ML estimates for real and hypothetical materials (not simulated directly).

| crystal | symmetry | theory | isotopically pure average lattice thermal conductivity at 300 K (r2SCAN, BTE) [W/(m K)] |
|---|---|---|---|
| Cu₂HgHfS₄ | Pmn2₁ | ML-r2SCAN | 0.91 |